# Machine-learning estimates

Ru3Sc3GeAs2 [P-62m, #189] by ML-r2SCAN meta-GGA => absorptive part of the interband relative permittivity at 2 eV 18.6